{"compound": "Sc3BeNpSe7", "space_group": "P-421m", "method": "ML-r²SCAN", "hole mass [m_0]": 3.4}
{"compound": "RaSrZnWO6", "space_group": "F-43m", "method": "ML-r²SCAN", "hole mass [m_0]": 1.72}
{"compound": "TlNpCl6", "space_group": "P-31c", "method": "ML-r2SCAN+rVV10", "hole mass [m_0]": 3.14}
{"compound": "Cs2NbTlGe2F12", "space_group": "C2/c", "method": "ML-r²SCAN", "hole mass [m_0]": 8.3}
{"compound": "CaZnTa(AsO4)2(O2)", "space_group": "P-1", "method": "ML-r2SCAN+U", "hole mass [m_0]": 6.7}
{"compound": "AlNbO3", "space_group": "Pca21", "method": "ML-r²SCAN", "hole mass [m_0]": 0.98}
{"compound": "Cs2CuCeO4", "space_group": "P2/m", "method": "ML-r²SCAN", "hole mass [m_0]": 2.05}
{"compound": "Hf2O3S", "space_group": "Pm-3n", "method": "ML-r²SCAN", "hole mass [m_0]": 0.90}
{"compound": "C13H15N5O2S", "space_group": "P-1", "method": "ML-r2SCAN+rVV10", "hole mass [m_0]": 10.2}
{"compound": "Cd2TeS", "space_group": "I-42d", "method": "ML-r2SCAN+rVV10", "hole mass [m_0]": 0.70}
{"compound": "Na6CdF8", "space_group": "Fm-3m", "method": "ML-r²SCAN", "hole mass [m_0]": 8.5}
{"compound": "Li3TlIn2O6", "space_group": "C2/m", "method": "ML-r²SCAN", "hole mass [m_0]": 2.19}
{"compound": "FrGeAt3", "space_group": "Cmcm", "method": "ML-r2SCAN+rVV10", "hole mass [m_0]": 0.296}
{"compound": "Cl14H32Br6P2Se", "space_group": "P-1", "method": "ML-r2SCAN+rVV10", "hole mass [m_0]": 8.7}
{"compound": "hafnium pyrovanadate", "space_group": "P21/c", "method": "ML-r²SCAN", "hole mass [m_0]": 10.3}
{"compound": "Rb3KPo2", "space_group": "P-4m2", "method": "ML-r2SCAN+rVV10", "hole mass [m_0]": 5.6}
{"compound": "InSnSbO6", "space_group": "P42nm", "method": "ML-r²SCAN", "hole mass [m_0]": 1.77}
{"compound": "C14H15O22S4Sc3", "space_group": "P-1", "method": "ML-r2SCAN+rVV10", "hole mass [m_0]": 11.3}
{"compound": "RbLiZr2Sn6O18", "space_group": "I-4", "method": "ML-r²SCAN", "hole mass [m_0]": 5.8}
{"compound": "Rb2Mn2Zn3Se6", "space_group": "R3m", "method": "ML-r2SCAN+rVV10", "hole mass [m_0]": 1.47}
{"compound": "Li3In2(TaO4)3", "space_group": "C2/c", "method": "ML-r²SCAN", "hole mass [m_0]": 5.9}
{"compound": "SnHf3O8", "space_group": "Immm", "method": "ML-r²SCAN", "hole mass [m_0]": 1.78}
{"compound": "Rb2HgPdCl6", "space_group": "P42/nmc", "method": "ML-r2SCAN+rVV10", "hole mass [m_0]": 0.95}
{"compound": "TlPdF3", "space_group": "Pm-3m", "method": "ML-r²SCAN", "hole mass [m_0]": 1.08}
{"compound": "MgCeAsSb", "space_group": "R3m", "method": "ML-r2SCAN+rVV10", "hole mass [m_0]": 1.36}
{"compound": "cesium sodium bismuth chloride", "space_group": "Fm-3m", "method": "ML-r2SCAN+rVV10", "hole mass [m_0]": 2.19}
{"compound": "Cs2Nd2Sc2O7", "space_group": "P1", "method": "ML-r²SCAN", "hole mass [m_0]": 5.6}
{"compound": "Tl2Ag5Ge2S5", "space_group": "P212121", "method": "ML-r2SCAN+rVV10", "hole mass [m_0]": 1.55}
{"compound": "ZrMo2S4", "space_group": "C2/c", "method": "ML-r²SCAN", "hole mass [m_0]": 0.91}
{"compound": "S2O", "space_group": "I213", "method": "ML-r2SCAN+rVV10", "hole mass [m_0]": 3.3}
{"compound": "KNpS3", "space_group": "R-3", "method": "ML-r2SCAN+rVV10", "hole mass [m_0]": 5.3}
{"compound": "Si22H25NO5Se", "space_group": "Pm-3", "method": "ML-r2SCAN+rVV10", "hole mass [m_0]": 7.4}